Approximate values: calculated results with some random noise added.

Going by approximate r²SCAN, the barrier to migration in the [0 0 1] direction for interstitial Ta diffusion in α-quartz germanium dioxide (q=+2, unpaired electrons: 1) (remark: In r2SCAN a form with the displaced host atom further from the guest, or the host further rearranged, lies up to 0.3 eV below the lowest compact form) should be 1.3 eV.
In the case of Cd substituting for Al or Ga at the AlAs/GaAs(001) interface (2D concentration of 1.56×10¹⁴ atoms per cm²), the bulk-to-interface segregation energy ΔE_seg (GaAs bulk reference) from approximate HSE is -0.01 eV.
When a substitutional Sr impurity at the Hf site paired with a H interstitial defect in HZO (HfZrO4) (Pc, ordered alloy structure) (remark: the host may rearrange around Sr_Hf–H_i(+1)) is treated with approximate r²SCAN, the transition level (1+/1−) above Ev is about 0.28 eV.
With exchange and correlation described by approximate HSE, the migration energy barrier Em parallel to the (0 0 1) plane for Be migration by the interstitial mechanism in LiTaO3 (R3c, rhombohedral, charge +2) is about 0.55 eV.
Question: For interstitial Pt diffusion in rhombohedral lanthanum aluminate (q=0), what is the 3D migration barrier in approximate r²SCAN? Answer: about 1.0 eV.
Next is Co migration by the vacancy mechanism in Ni (Fm-3m, fcc, on Ni's site, paired with a vacancy of Ni), where approximate r²SCAN puts the 3D migration barrier at about 1.2 eV.
We consider a rhombohedral InSe(0001)/BaMg2Bi2(0001) stack, for which the approximate r²SCAN+rVV10 with HSE06 band edges valence-band offset (InSe minus BaMg2Bi2) is about -1.67 eV.
The approximate HSE06 + SOC number for the segregation energy relative to the bulk of the In-for-Si substitution at plane 2, site 3 (4-fold coordinated by Si) in a-Ti0.33Si0.67-on-Si contact sample 4 is -0.9 eV.
The short answer is that the approximate HSE association energy for Fermi level at the conduction band minimum (positive means attraction) for a substitutional F impurity at the O site paired with a substitutional Mg impurity at the Al site in theta-alumina is about 0.12 eV.
The double donor level (2+/1+) below Ec that approximate HSE assigns to a substitutional C impurity at the Al site paired with a missing Al atom in α-alumina (R-3c) is about 7.6 eV.
Our approximate r²SCAN+rVV10 with HSE06 band edges estimate of the conduction-band offset (Ge2Sb2Te5 minus GeS) for a Ge2Sb2Te5(0001)/GeS(100) stack is -1.1 eV.
According to approximate HSE, the metastable transition level (8+/7+) below Ec for a substitutional C impurity at the O site paired with a substitutional C impurity at the O site in cubic indium oxide (remark: C_O–C_O(+8) is lower with its parts further apart; C_O–C_O(+8) may not be converged; a level of C_O–C_O may be missing) equals 1.86 eV.
